Surrogate-model predictions

a TmAu(100)/SiC(110) [F-43m] stack was studied in ML-estimated r²SCAN+rVV10 (remark: this method failed a lab check: work of separation), where its work of separation equals 3.5 J/m².
Within ML-estimated r²SCAN+rVV10, a 1T'-MoTe2(001)/V6Si5(011) stack is found to have a work of separation of 1 J/m².
K(110)/Pd2Si(0001) was studied in ML-estimated r²SCAN+rVV10 (remark: this method has passed no lab check, and failed one on pairs that react), where its work of separation equals 1.3 J/m².
a NiMnSb(110)/VIr3(100) stack was studied in ML-estimated r²SCAN+rVV10, where its work of separation equals 4.1 J/m².